{"compound": "orthorhombic TiY2O5", "space_group": "Pnma, #62", "system": "at T = 300 K", "method": "ML-r2SCAN", "four-phonon share of heat-carrying phonon scattering in per cent": 3.11}